Estimates for ideal, clean interfaces

ML-estimated r²SCAN+rVV10 gives V3Ge(100) covered by VB(010) an interfacial work of separation of 5.13 J/m^2.